Estimates for ideal, clean interfaces

We ran ML-predicted r2SCAN+rVV10 on a film of Ta3B2(100) on NdHg(110) and found that its work of separation is 2.97 J m-2.

We ran ML-predicted r2SCAN+rVV10 on a film of Zr5Al3C(10-10) on Mo2B(001) and found that its work of separation is 4.25 J m-2.

We ran ML-predicted r2SCAN+rVV10 on a film of CoAl(110) on PtP2(110) (remark: this method failed a lab check: work of separation) and found that its work of separation is 3.17 J m-2.

When P-43m Cu3NbSe4(110) on Pna21 BiInO3(100) is calculated with ML-predicted r2SCAN+rVV10, the work of separation is 0.86 J m-2.